Machine-learning estimates, not calculations

{"formula": "monoclinic HfO2", "sg": "P21/c", "case": "Cr at an interstitial site neighboring H at an interstitial site", "xc": "ML-hybrid DFT (HSE06)", "remark": "shallow levels aren't counted", "E(+/2+) - E_VBM [eV]": 3.23}